{"compound": "NiRhIr", "space_group": "Imm2", "system": "(100) surface", "method": "ML-RPBE", "ΔE_Cl (RPBE) [eV]": -0.96}
{"compound": "Si2Ag3GeRh3S12", "space_group": "Imma, orthorhombic", "system": "(101) surface, from the bulk band edges", "method": "ML-r²SCAN", "ionisation energy [eV]": 5.58}
{"compound": "Bi4BaO9", "space_group": "P2/c, monoclinic", "system": "(010) surface", "method": "ML-r²SCAN", "ionisation energy [eV]": 5.77}
{"compound": "Mo (110) on a LaGaO3 (010) substrate", "method": "ML-r²SCAN+rVV10 with HSE06 band edges", "electron barrier height [eV]": 2.11}
{"compound": "MgInAsO", "space_group": "R3m", "method": "ML-r²SCAN", "shear modulus μ [GPa]": 29.4}
{"compound": "Ti4CuGa3", "space_group": "I4/mcm, tetragonal", "method": "ML-r²SCAN", "ΔH_f [eV per atom]": -0.44}
{"compound": "Sc6Ni8SbP7", "space_group": "R-3m, rhombohedral", "method": "ML-r²SCAN", "shear modulus μ [GPa]": 77}
{"compound": "AgP15", "space_group": "P-1, triclinic", "system": "Se replacing P, optimal growth conditions for forming the defect", "method": "ML-r²SCAN+rVV10 with HSE06 band edges", "remark": "further charges may be stable", "formation energy ΔE_f with the Fermi level at the center of the bandgap [eV]": 0.66}